Formula; Functional; Remark; Result
InAs–In0.1875Al0.4375Ga0.375Sb heterointerface, (001) orientation, at the in-plane lattice constant of GaSb; ML-HSE06 with spin–orbit coupling; this method failed a lab check; conduction band offset ΔEc (positive if lower in InAs) 1.28 eV
Hg0.375Zn0.625S/ZnSe0.9375Te0.0625 on Zn0.25Mg0.75S(110); ML-HSE06 with spin–orbit coupling; this method failed a lab check; conduction band offset ΔEc (positive if lower in Hg0.375Zn0.625S) 0.83 eV
AlSb/MgS0.4375Se0.5625 on In0.125Al0.875Sb(001); ML-HSE06 with spin–orbit coupling; this method failed a lab check; conduction band offset ΔEc (positive if lower in AlSb) -0.35 eV
InAlP (In fraction 0.875)–Al0.875Ga0.125As0.6875Sb0.3125 heterointerface, (001) orientation, at the in-plane lattice constant of InP; ML-HSE06 with spin–orbit coupling; this method failed a lab check; conduction band offset ΔEc (positive if lower in In0.875Al0.125P) 0.38 eV
GaSb–AlGaP (Al fraction 0.875) heterointerface, (001) orientation, at the in-plane lattice constant of GaAs0.4375P0.5625; ML-HSE06 with spin–orbit coupling; this method failed a lab check; conduction band offset ΔEc (positive if lower in GaSb) -0.15 eV
InAlP (In fraction 0.875)–AlAsSb (Sb fraction 0.4375) heterointerface, (110) orientation, at the in-plane lattice constant of GaAs; ML-HSE06 with spin–orbit coupling; this method failed a lab check; conduction band offset ΔEc (positive if lower in In0.875Al0.125P) -0.05 eV
GaAs0.125P0.875/In0.25Al0.6875Ga0.0625P on GaAs(001); ML-HSE06 with spin–orbit coupling; this method failed a lab check; conduction band offset ΔEc (positive if lower in GaAs0.125P0.875) -0.13 eV
In0.1875Ga0.8125As0.5P0.5/GaAs0.5P0.5 on GaSb(001); ML-HSE06 with spin–orbit coupling; this method failed a lab check; conduction band offset ΔEc (positive if lower in In0.1875Ga0.8125As0.5P0.5) 0.07 eV
AlGaAs (Al fraction 0.375)–Zn0.125Mg0.875S0.0625Se0.9375 heterointerface, (001) orientation, at the in-plane lattice constant of GaAs; ML-HSE06 with spin–orbit coupling; this method failed a lab check; conduction band offset ΔEc (positive if lower in Al0.375Ga0.625As) -0.07 eV
InGaSb (In fraction 0.375)–In0.25Al0.5Ga0.25Sb heterointerface, (001) orientation, at the in-plane lattice constant of GaSb; ML-HSE06 with spin–orbit coupling; this method failed a lab check; conduction band offset ΔEc (positive if lower in In0.375Ga0.625Sb) 0.53 eV
Si0.8125Ge0.1875/Al0.125Ga0.875As on GaAs(001); ML-HSE06 with spin–orbit coupling; this method failed a lab check; conduction band offset ΔEc (positive if lower in Si0.8125Ge0.1875) 0.56 eV
AlP/In0.4375Al0.125Ga0.4375P on GaAs(110); ML-HSE06 with spin–orbit coupling; this method failed a lab check; conduction band offset ΔEc (positive if lower in AlP) 0.45 eV
Zn0.5Cd0.5S/Zn0.4375Mg0.5625S0.6875Te0.3125 on Si(110); ML-HSE06 with spin–orbit coupling; this method failed a lab check; conduction band offset ΔEc (positive if lower in Zn0.5Cd0.5S) 0.57 eV
In0.4375Al0.5625As/GaP0.1875Sb0.8125 on In0.1875Al0.8125As(110); ML-HSE06 with spin–orbit coupling; this method failed a lab check; conduction band offset ΔEc (positive if lower in In0.4375Al0.5625As) -0.04 eV
In0.25Al0.75As0.4375P0.5625/In0.25Al0.75P on GaAs(001); ML-HSE06 with spin–orbit coupling; this method failed a lab check; conduction band offset ΔEc (positive if lower in In0.25Al0.75As0.4375P0.5625) -0.16 eV
Al0.25Ga0.75As0.5P0.5/AlP on Al0.5Ga0.5P(001); ML-HSE06 with spin–orbit coupling; this method failed a lab check; conduction band offset ΔEc (positive if lower in Al0.25Ga0.75As0.5P0.5) -0.48 eV